Predictions of a model fitted to DFT for known or invented materials (not first-principles results):

a-Ta–Zr–B (72 at.% Ta, 8 at.% Zr and 20 at.% B) | ML-r²SCAN (remark: a learned potential made the glass; the modulus is about 15% above a fully relaxed glass's) | Young's modulus (Y): 170 GPa